Provenance: each value below was estimated by a machine-learned model emulating the named method, and none was calculated or measured. Some random noise has been added.

ML-predicted r2SCAN dopant segregation energy for the Mg-on-Ge substitution at the interface that Ge(110) forms with Er3Si5 (remark: an idealized interface): about -2.4 eV.
Method: ML-predicted r2SCAN; property: segregation energy (dopant energy at the best interface site minus that inside the semiconductor); structure: substitutional B at the boundary between SiGe(001) and a film of RhO2 (remark: an idealized interface); value: about -1.41 eV.
Estimated segregation energy (final minus initial energy as the dopant leaves the semiconductor interior for the best interface site) for a single Zn atom replacing Ge in the interfacial region of CuGa2/Ge(111) (remark: an idealized interface) (ML-predicted r2SCAN): -0.6 eV.
At the ML-predicted r2SCAN level, the segregation energy (minimum dopant energy over interface sites minus its energy within the semiconductor) for substitutional Al at the plane of contact between V3Sn and Si(110) (remark: an idealized interface) is -1.41 eV.
The dopant segregation energy obtained with ML-predicted r2SCAN for an interface between Ti5Sn3 and Si(111) containing the As-on-Si substitution (remark: an idealized interface) is about -0.94 eV.
With exchange and correlation described by ML-predicted r2SCAN, the interface segregation energy (referenced to the dopant inside the semiconductor, negative if the best interface site attracts it) for the O interstitial at the plane of contact between Os and Si(001) (remark: an idealized interface) is about -1.45 eV.
According to ML-predicted r2SCAN, the best-site segregation energy (interface minus semiconductor interior) for Sn substituting for Si sitting between the Ru (hcp) film and the SiGe(110) surface (remark: an idealized interface) equals 0.2 eV.
ML-predicted r2SCAN puts the minimum segregation energy (interface minus semiconductor interior, at the most favourable site) for one Nb atom in an interstitial position at the interface of Rh2Si (Co2Si type) on Si(110) (remark: an idealized interface) at -1.61 eV.
For the CaGe (CrB type)/SiGe(001) interface with Ga occupying one Si site (remark: an idealized interface), the segregation energy (negative when the best interface site is more stable than a site inside the semiconductor) expected from ML-predicted r2SCAN is about -0.8 eV.
We report the ML-predicted r2SCAN interfacial segregation energy (energy at the preferred interface site, taking the semiconductor interior as zero) for an interface between ZrPt3 and Si(111) containing the Ti interstitial (remark: an idealized interface) as -1.8 eV.
Result for the Li_i defect located at the Ge(111)/MoAl5 boundary (remark: an idealized interface), ML-predicted r2SCAN level, bulk-to-interface segregation energy: -0.6 eV.
The short answer is that the ML-predicted r2SCAN energy of segregation (dopant at the optimal interface site minus dopant in the semiconductor) for an interface between Li and SiGe(110) containing one Ni atom in an interstitial position (remark: an idealized interface) is about -0.8 eV.
With ML-predicted r2SCAN, the segregation energy (final minus initial energy as the dopant leaves the semiconductor interior for the best interface site) for the As-on-Ge substitution where Sb (arsenic type) meets Ge(001) (remark: an idealized interface) is -1.20 eV.
In this work, the minimum segregation energy (interface minus semiconductor interior, at the most favourable site) for the N interstitial in the interfacial region of Ti2AlC/SiGe(001) (remark: an idealized interface) at the ML-predicted r2SCAN level is -3.0 eV.
The ML-predicted r2SCAN functional places the solute segregation energy (energy with the dopant at its preferred interface site less that with it in the semiconductor) for the Al_i defect at the plane of contact between Hf3Rh5 (relaxed from COD 1523697) and Ge(001) (remark: an idealized interface) at -2.73 eV.
The ML-predicted r2SCAN value of the interface segregation energy (referenced to the dopant inside the semiconductor, negative if the best interface site attracts it) for the C interstitial where Ru (hcp) meets Si(110) (remark: an idealized interface) is -2.6 eV.
System: the Cl interstitial at an interface site in the HfH2 (relaxed from COD 2310961)/Si(001) stack (remark: an idealized interface); functional: ML-predicted r2SCAN; minimum segregation energy (interface minus semiconductor interior, at the most favourable site): -2.6 eV.
